Surrogate-model predictions for possibly hypothetical materials (not first-principles results)

Compound & Theory & Remark & Result \\
\hline
crystalline MoV/Al$_2$O$_3$, with 2 O/nm² at the interface & ML-r2SCAN meta-GGA & a learned potential made the glass & ideal work of separation with unrelaxed surfaces 2.29 J m⁻² \\
Si/Al$_{0.8125}$Ga$_{0.1875}$As$_{0.875}$Sb$_{0.125}$ interface, coherently strained to (110)-oriented GaAs & ML-HSE06+SOC & this method failed a lab check & ΔE$_v$ (Si relative to Al$_{0.8125}$Ga$_{0.1875}$As$_{0.875}$Sb$_{0.125}$) 0.11 eV \\